Machine-learning estimates for possibly hypothetical materials (not first-principles results):

an ML model of the study of adsorption in HSE06+D4 (starting from r2SCAN's structures) run on (1 1 1)-oriented W₂As₃ surface (C2/m) finished: adsorption energy of oxygen from HSE06 with the D4 dispersion correction = -0.25 eV
ML-r2SCAN+rVV10 with HSE06 band edges run on HfRu(110)/InP(110) stack (remark: this method failed a lab check) finished: electron barrier height = 0.10 eV